Formula & Functional & Remark & Mean coordination of the cations \\
\hline
SiO2-Ga2O3 glass (molar ratio 88.3:11.7) & ML-r²SCAN+rVV10 & a learned potential made the glass & 3.99 \\
amorphous Al79Hf11B10 oxide & ML-r²SCAN+rVV10 & a learned potential made the glass & 4.69 \\
amorphous Mo55Al23In22 oxide & ML-r²SCAN+rVV10 & a learned potential made the glass & 5.05 \\
ZrO2-SnO2 glass (molar ratio 82:18) & ML-r²SCAN+rVV10 & a learned potential made the glass & 6.42 \\
HfO2-GeO2-Nb2O5 glass (molar ratio 82.3:13.5:4.2) & ML-r²SCAN+rVV10 & a learned potential made the glass & 6.14 \\
a-SiZrBOxNy (Si:Zr:B = 71:20:9, O:N = 84:16) & ML-r²SCAN+rVV10 & a learned potential made the glass & 4.19 \\
ZnO–Ga2O3–SnO2 glass (79.5 mol% ZnO, 13.6 mol% Ga2O3, 6.8 mol% SnO2) & ML-r²SCAN+rVV10 & a learned potential made the glass & 4.34 \\
amorphous Ni75Zr20Ge5 oxide & ML-r²SCAN+rVV10 & a learned potential made the glass & 5.09 \\